Within ML-r2SCAN, Sc2Cu4SiAu (space group I4/mmm) is found to have an unscreened Drude plasma frequency ħω_p of 4.1 eV.
Within ML-r2SCAN, UPt7Zn2 (space group C2/m) is found to have an unscreened Drude plasma frequency ħω_p of 2.9 eV.
Within ML-r2SCAN, Tm9Ga8Ge8 (space group P3m1) is found to have an unscreened Drude plasma frequency ħω_p of 2.5 eV.
Within ML-r2SCAN, Ni4Zn (space group I4/mmm) is found to have an unscreened Drude plasma frequency ħω_p of 5.6 eV.
Within ML-r2SCAN, Hf2TiNi2 (space group Immm) is found to have an unscreened Drude plasma frequency ħω_p of 3.7 eV.
MnGa3As4 (space group Pccm) was studied in ML-r2SCAN, where its unscreened Drude plasma frequency ħω_p equals 2.3 eV.
Within ML-r2SCAN, LaAl3Co (space group P21/m) is found to have an unscreened Drude plasma frequency ħω_p of 3.0 eV.
Within ML-r2SCAN, Mg2GaGe (space group P4/mmm) is found to have an unscreened Drude plasma frequency ħω_p of 8.7 eV.
Co2Pt (space group Pnma) was studied in ML-r2SCAN, where its unscreened Drude plasma frequency ħω_p equals 5.5 eV.
MgGe5Ni6 (space group P4/mmm) was studied in ML-r2SCAN, where its unscreened Drude plasma frequency ħω_p equals 5.1 eV.
Zr3Pd12Ag (space group P4/mmm) was studied in ML-r2SCAN, where its unscreened Drude plasma frequency ħω_p equals 3.6 eV.
La3CoSn (space group Pm-3m) was studied in ML-r2SCAN, where its unscreened Drude plasma frequency ħω_p equals 3.9 eV.
MgZr3Sc4Si2Bi4 (space group I4/mmm) was studied in ML-r2SCAN, where its unscreened Drude plasma frequency ħω_p equals 2.6 eV.
LaRhIrSnP (space group P4/nmm) was studied in ML-r2SCAN, where its unscreened Drude plasma frequency ħω_p equals 3.7 eV.
Within ML-r2SCAN, Ni3IrSi4 (space group R-3m) is found to have an unscreened Drude plasma frequency ħω_p of 5.0 eV.
Within ML-r2SCAN, Ca4GeAu (space group C2/c) is found to have an unscreened Drude plasma frequency ħω_p of 2.4 eV.
Within ML-r2SCAN, Ba2AlGaP4 (space group I4mm) is found to have an unscreened Drude plasma frequency ħω_p of 3.5 eV.
Ti5As (space group Cmmm) was studied in ML-r2SCAN, where its unscreened Drude plasma frequency ħω_p equals 2.4 eV.
Within ML-r2SCAN, Mg5TaCu6 (space group Pmmn) is found to have an unscreened Drude plasma frequency ħω_p of 4.1 eV.
In2SnYTe4 (space group P2/m) was studied in ML-r²SCAN+rVV10, where its unscreened Drude plasma frequency ħω_p equals 2.5 eV.
Within ML-r2SCAN, Ba5Ir3 (space group I4/mcm) is found to have an unscreened Drude plasma frequency ħω_p of 2.0 eV.
La2TaRu4Ge3 (space group P-4m2) was studied in ML-r2SCAN, where its unscreened Drude plasma frequency ħω_p equals 2.6 eV.
Within ML-r2SCAN, Fe2Ni3Mo2Ir3Ru4 (space group R-3) is found to have an unscreened Drude plasma frequency ħω_p of 3.2 eV.
Within ML-r2SCAN, Zr8Co9Ni27Sb4 (space group P-1) is found to have an unscreened Drude plasma frequency ħω_p of 2.1 eV.
Within ML-r2SCAN, MnScAg4 (space group Cmmm) is found to have an unscreened Drude plasma frequency ħω_p of 4.7 eV.
YSiRhIn3 (space group Pmma) was studied in ML-r2SCAN, where its unscreened Drude plasma frequency ħω_p equals 3.4 eV.
Within ML-r2SCAN, Pa2CuGe5As (space group R3m) is found to have an unscreened Drude plasma frequency ħω_p of 2.6 eV.
Within ML-r2SCAN, Y3Zn2In4 (space group R3m) is found to have an unscreened Drude plasma frequency ħω_p of 3.4 eV.
Ca3Ce3MgSe8 (space group Cm) was studied in ML-r²SCAN+rVV10, where its unscreened Drude plasma frequency ħω_p equals 0.9 eV.
YHf2ZrSc (space group Cmcm) was studied in ML-r²SCAN+rVV10, where its unscreened Drude plasma frequency ħω_p equals 3.2 eV.
Within ML-r2SCAN, Nb8CoCu5Ni3Pd15 (space group Amm2) is found to have an unscreened Drude plasma frequency ħω_p of 2.5 eV.
Within ML-r2SCAN, Nb2PdC (space group P63/mmc) is found to have an unscreened Drude plasma frequency ħω_p of 4.7 eV.